Properties predicted by machine learning for known or invented materials (not calculations):

With ML-r2SCAN, we obtain for Ta$_{3}$WRe$_{2}$ (No. 74) a mean interband ε2 from 800 to 2500 nm of 29.
Calculations on SrCo$_{2}$Sb$_{2}$ (No. 139) with ML-r2SCAN yield a mean interband ε2 from 800 to 2500 nm of 17.
Calculations on Pd$_{4}$Te (No. 62) with ML-r2SCAN yield a mean interband ε2 from 800 to 2500 nm of 44.
With ML-r2SCAN, we obtain for TiCr$_{5}$ (No. 65) a mean interband ε2 from 800 to 2500 nm of 18.
Calculations on PdAuSe$_{2}$ (No. 164) with ML-r2SCAN yield a mean interband ε2 from 800 to 2500 nm of 27.
With ML-r2SCAN, we obtain for Co4AgPd3Rh12 (Cm) a mean interband ε2 from 800 to 2500 nm of 87.
Calculations on Ba$_{3}$PtIn$_{2}$ (No. 65) with ML-r2SCAN yield a mean interband ε2 from 800 to 2500 nm of 27.
Calculations on ZrNbSn$_{4}$ (No. 140) with ML-r2SCAN yield a mean interband ε2 from 800 to 2500 nm of 35.
With ML-r2SCAN, we obtain for La$_{3}$In$_{3}$Ir$_{2}$Pt (No. 189) a mean interband ε2 from 800 to 2500 nm of 37.
With ML-r2SCAN, we obtain for Ca8PdPb2 (C2/m) a mean interband ε2 from 800 to 2500 nm of 26.
Calculations on Sr$_{4}$Al$_{2}$N (No. 141) with ML-r2SCAN yield a mean interband ε2 from 800 to 2500 nm of 11.
With ML-r2SCAN, we obtain for SrRh2Ge2 (Fddd) a mean interband ε2 from 800 to 2500 nm of 28.
Calculations on Y2ZnAg2 (P4/mbm) with ML-r2SCAN yield a mean interband ε2 from 800 to 2500 nm of 36.
Calculations on ScMn$_{2}$Al$_{4}$ (No. 71) with ML-r2SCAN yield a mean interband ε2 from 800 to 2500 nm of 36.
With ML-r2SCAN, we obtain for Cu$_{2}$SrAu$_{2}$Ga$_{2}$ (No. 12) a mean interband ε2 from 800 to 2500 nm of 34.
Calculations on CaRu$_{6}$Si$_{4}$ (No. 187) with ML-r2SCAN yield a mean interband ε2 from 800 to 2500 nm of 48.
With ML-r2SCAN, we obtain for SrCe$_{3}$GePt$_{3}$ (No. 166) a mean interband ε2 from 800 to 2500 nm of 30.
With ML-r2SCAN, we obtain for Nb$_{9}$Al$_{2}$Fe$_{4}$Mo$_{3}$ (No. 186) a mean interband ε2 from 800 to 2500 nm of 64.
Calculations on Zr$_{2}$Ni$_{8}$GeOs$_{6}$Pt$_{3}$ (No. 160) with ML-r2SCAN yield a mean interband ε2 from 800 to 2500 nm of 63.
Calculations on Nb$_{3}$AgMo$_{3}$Au (No. 123) with ML-r2SCAN yield a mean interband ε2 from 800 to 2500 nm of 51.
Calculations on Pd$_{2}$Pt$_{6}$Al (No. 12) with ML-r2SCAN yield a mean interband ε2 from 800 to 2500 nm of 70.
With ML-r2SCAN, we obtain for Ir$_{2}$Ga$_{2}$Ge (No. 60) a mean interband ε2 from 800 to 2500 nm of 19.
With ML-r2SCAN, we obtain for Mo$_{12}$WGa$_{3}$ (No. 62) a mean interband ε2 from 800 to 2500 nm of 61.
Calculations on MgVAl (No. 2) with ML-r2SCAN yield a mean interband ε2 from 800 to 2500 nm of 42.